Surrogate-model predictions for materials that may not exist

[ML-r²SCAN+rVV10] Mg8Pa4Tl12Te21O3 in P-1: electron density-of-states effective mass = 9 m0
[ML-r²SCAN+rVV10] Si₂TePdO₉ in Cc, #9: electron density-of-states effective mass = 6 m0
[ML-r²SCAN+rVV10] TlRb₃Cl₆ in P2₁/c, #14: electron density-of-states effective mass = 1.2 m0
[ML-r²SCAN+rVV10] SbH₄AsO₄F₆ in C2/c, #15: electron density-of-states effective mass = 0.7 m0
[ML-r²SCAN+rVV10] AlCaRbSb₂ in P1, #1: electron density-of-states effective mass = 0.8 m0
[ML-r²SCAN+rVV10] C12H22Cl2 in C2/c: electron density-of-states effective mass = 3 m0
[ML-r²SCAN] InLaSrS₄ in P2₁/m, #11: electron density-of-states effective mass = 0.7 m0
[ML-r²SCAN+U] LiZnSeO₄F in P1̄, #2: electron density-of-states effective mass = 0.5 m0
[ML-r²SCAN] PtMnBeS₆ in P312, #149: electron density-of-states effective mass = 2.4 m0
[ML-r²SCAN+U] nickel molybdate (NiMoO₄) in C2/c, #15: electron density-of-states effective mass = 6 m0
[ML-r²SCAN] CoAgBiSe₃ in P2₁2₁2₁, #19: electron density-of-states effective mass = 1.8 m0
[ML-r²SCAN] La₃SeO₉B in P6₃, #173: electron density-of-states effective mass = 1.7 m0
[ML-r²SCAN+U] Ca30ZnCuO32 in P4/mmm: electron density-of-states effective mass = 10 m0
[ML-r²SCAN+rVV10] C₁₄H₁₈Br₄O₄S₂ in P1̄, #2: electron density-of-states effective mass = 6 m0
[ML-r²SCAN] WZn₂BaN₄ in Pmn2₁, #31: electron density-of-states effective mass = 1.2 m0
[ML-r²SCAN] ZrCa₂F₈ in I4̄2m, #121: electron density-of-states effective mass = 15 m0
[ML-r²SCAN+rVV10] UCaTl₂Se₄ in P2/m, #10: electron density-of-states effective mass = 4 m0
[ML-r²SCAN] W₂Mg₃H₁₈ in R3̄c, #167: electron density-of-states effective mass = 3 m0
[ML-r²SCAN+rVV10] CdIn4P4S in R3m: electron density-of-states effective mass = 0.09 m0
[ML-r²SCAN] TlCdO(PO4) in C2/c: electron density-of-states effective mass = 0.4 m0
[ML-r²SCAN] RaGe₄O₉ in P6̄c2, #188: electron density-of-states effective mass = 0.4 m0
[ML-r²SCAN+U] RhCoBeO₄ in Imma, #74: electron density-of-states effective mass = 1.8 m0
[ML-r²SCAN] Al₈MgCa₃Si₄O₂₄ in Pnma, #62: electron density-of-states effective mass = 0.5 m0
[ML-r²SCAN+rVV10] MnAg₂GeS₄ in C2/m, #12: electron density-of-states effective mass = 0.3 m0